Rough figures, taken from calculations and perturbed at random.

Our approximate r2SCAN estimate of the upper-bound estimate of the three-dimensional migration energy barrier for Wᵢ diffusion in titanium oxide TiO₂ (No. 136, rutile, +6 charge state) is about 2.48 eV.
The approximate r2SCAN value of the upper-bound estimate of the three-dimensional migration energy barrier for vacancy-assisted diffusion of substitutional copper on zinc sites in zinc oxide ZnO (-2 charge state, unpaired electrons: 1) is 1.0 eV.
The upper-bound estimate of the three-dimensional migration energy barrier that approximate r2SCAN assigns to vacancy-assisted diffusion of substitutional gallium on tin sites in tin oxide SnO₂ (No. 136, rutile, -5 charge state) (remark: r2SCAN's barrier changed by -0.32 eV from the smaller supercell to the larger, so it may not be converged in the cell's size; The guest and the vacancy have formal charges of one sign, so they may repel, and be kept together only by the definition) is 2.07 eV.
Turning to Auᵢ diffusion in indium gallium zinc oxide InGaZnO₄ (No. 10, ordered crystalline, +1 charge state) (remark: r2SCAN's barrier changed by +0.31 eV from the smaller supercell to the larger, so it may not be converged in the cell's size), the approximate r2SCAN upper-bound estimate of the three-dimensional migration energy barrier amounts to 2.71 eV.
